Approximate values: calculated results with some random noise added.

For a system consisting of a BaF2 (111)/GeSb2Te4 (0001) junction, the approximate r²SCAN+rVV10 with HSE06 band edges ΔEv (BaF2 relative to GeSb2Te4) is -4.73 eV.
The approximate r²SCAN+rVV10 with HSE06 band edges prediction for the ΔEv (Te2O5 relative to ZrO2) of a Te2O5 (001)/tetragonal ZrO2 (100) junction is about -0.82 eV.
This section concerns a ThNiSn (100)/BPO4 (100) junction, whose ΔEv (ThNiSn relative to BPO4) in approximate r²SCAN+rVV10 with HSE06 band edges is about 6.12 eV.
Note on a RbSmO2 (10-14)/cubic BN (110) junction (remark: 4f levels left out): ΔEv (RbSmO2 relative to BN) with approximate r²SCAN+rVV10 with HSE06 band edges is -0.89 eV.
Next is Fdd2 Ba3P4(010) on Fd-3m Ge(110), where approximate r²SCAN+rVV10 with HSE06 band edges puts the ΔEv (Ba3P4 relative to Ge) at -0.26 eV.
[approximate r²SCAN+rVV10 with HSE06 band edges] The ΔEv (BaAu2O4 relative to Y2Si2O7) for a BaAu2O4 (101)/Y2Si2O7 (110) junction is -0.2 eV.
As for a BaS3 (100)/ZrSiO4 (100) junction, the ΔEv (BaS3 relative to ZrSiO4) with approximate r²SCAN+rVV10 with HSE06 band edges comes out at 2.54 eV.
For P63/mmc MoS2(0001) on Pm-3m SrTiO3(100), the ΔEv (MoS2 relative to SrTiO3) expected from approximate r²SCAN+rVV10 with HSE06 band edges is 1.2 eV.
The approximate r²SCAN+rVV10 with HSE06 band edges data give the ΔEv (GeS relative to HfS2) for a GeS (100)/HfS2 (0001) junction as about 1.57 eV.
In approximate r²SCAN+rVV10 with HSE06 band edges, the ΔEv (AlN relative to BiVO4) associated with an AlN (11-20)/orthorhombic BiVO4 (010) junction is about 0.34 eV.
Property: ΔEv (Ba3Nb2O8 relative to GeTe); system: a Ba3Nb2O8 (0001)/cubic GeTe (100) junction; approximate r²SCAN+rVV10 with HSE06 band edges value: -1.52 eV.
Evaluating the ΔEv (AlInN2 relative to ZnAs2) for an AlInN2 (100) [wurtzite (11-20)]/ZnAs2 (100) junction with approximate r²SCAN+rVV10 with HSE06 band edges gives -2.13 eV.
For an Ag2SO4 (111)/rhombohedral CuAlO2 (01-12) junction, approximate r²SCAN+rVV10 with HSE06 band edges gives the ΔEv (Ag2SO4 relative to CuAlO2) as -1.52 eV.
